Rough figures, taken from calculations and perturbed at random

{"compound": "ZrSiO₄", "space_group": "#141", "system": "vacancy on the O sublattice next to an Al-on-Si substitution (V(O)–Al(Si))", "method": "approximate HSE06 hybrid DFT", "(+1/0) level relative to the valence band maximum [eV]": 4.14}